# Surrogate-model predictions for materials that may not exist (not simulated directly)

According to ML-DFT-r2SCAN, In7Hf4Sc9C16 in Cm, No. 8 has an atomisation energy per atom of 6.11 eV/atom.
According to ML-r2SCAN+rVV10, Cs2ZrTe3 in P-6 has an atomisation energy per atom of 3.73 eV/atom.
According to ML-DFT-r2SCAN, ordered LaIn0.5Al1.5 in P-62m, No. 189 has an atomisation energy per atom of 4.05 eV/atom.
At the ML-r2SCAN+rVV10 level, BeRb2O2 in I4/mmm, No. 139 shows an atomisation energy per atom of 4.16 eV/atom.